Surrogate-model predictions for known or invented materials

ML-r²SCAN+rVV10 run on Fm-3m SrO(100) on Fm-3m Pd(111) (remark: this method failed a lab check) finished: work of separation (WoS) = 1.2 J/m2
ML-r²SCAN+rVV10 run on Ho2O2Se(0001)/TiN(100) junction (remark: this method failed a lab check) finished: work of separation (WoS) = 1.4 J/m2
ML-r²SCAN+rVV10 run on Ti5Si4(100)/V2AlC(0001) junction, lattice match 4 (remark: this method failed a lab check) finished: work of separation (WoS) = 4.3 J/m2
ML-r²SCAN+rVV10 run on NdSb(100)/HfSe3(001) junction (remark: this method failed a lab check) finished: work of separation (WoS) = 0.6 J/m2
ML-r²SCAN+rVV10 run on Pa-3 CuS2(100) on P4/nmm LiOH(001) (remark: this method failed a lab check) finished: work of separation (WoS) = 0.2 J/m2
ML-r²SCAN+rVV10 run on Pd2Si(11-21)/PrHg(100) junction (remark: this method failed a lab check) finished: work of separation (WoS) = 2.9 J/m2
ML-r²SCAN+rVV10 run on Pm-3m ScF3(110) on F-43m InP(100) (remark: this method failed a lab check) finished: work of separation (WoS) = 0.9 J/m2
ML-r²SCAN+rVV10 run on Pt(100)/HgF2(110) junction (remark: this method failed a lab check) finished: work of separation (WoS) = 1.5 J/m2
ML-r²SCAN+rVV10 run on Na(100)/CuGaS2(101) junction (remark: this method failed a lab check) finished: work of separation (WoS) = 1.1 J/m2
ML-r²SCAN+rVV10 run on WS2(0001)/Zn3Mo2O9(10-2) junction (remark: this method failed a lab check) finished: work of separation (WoS) = 0.3 J/m2
ML-r²SCAN+rVV10 run on SiO2(110) [I-42d]/Cr4AlC3(0001) [P63/mmc] junction (remark: this method failed a lab check) finished: work of separation (WoS) = 2.5 J/m2
ML-r²SCAN+rVV10 run on Ar(110)/ZrC(100) junction (remark: this method failed a lab check) finished: work of separation (WoS) = 0.2 J/m2
ML-r²SCAN+rVV10 run on LaZn(100)/ThOSe(001) junction (remark: this method failed a lab check) finished: work of separation (WoS) = 1.4 J/m2
ML-r²SCAN+rVV10 run on GaP(111)B/AgCoO2(0001) junction (remark: this method failed a lab check) finished: work of separation (WoS) = 2.4 J/m2
ML-r²SCAN+rVV10 run on Ba2HfS4(001)/Cd2GeAs4(001) junction (remark: this method failed a lab check) finished: work of separation (WoS) = 0.4 J/m2
ML-r²SCAN+rVV10 run on P-4m2 InGaSb2(100) [zincblende (110)] on Cmcm TiSi2(021) (remark: this method failed a lab check) finished: work of separation (WoS) = 1.2 J/m2